Estimates from a network trained on simulations for materials that may not exist:

ML-r2SCAN with HSE06's shift run on amorphous Ge25Ga4S71 (remark: a learned potential made the glass; this method failed a lab check) finished: predicted Tauc gap = 2.35 eV
ML-r2SCAN with HSE06's shift run on glassy 77.8HfO2·8.1Nb2O5·10.8TeO2·3.2ZrO2 (remark: a learned potential made the glass; this method failed a lab check) finished: predicted Tauc gap = 4.24 eV
ML-r2SCAN with HSE06's shift run on amorphous Sn81Bi19 oxide (remark: a learned potential made the glass; this method failed a lab check) finished: predicted Tauc gap = 2.62 eV
ML-r2SCAN with HSE06's shift run on glassy Ge19Sb37Te44 (remark: a learned potential made the glass; this method failed a lab check) finished: predicted Tauc gap = 0.41 eV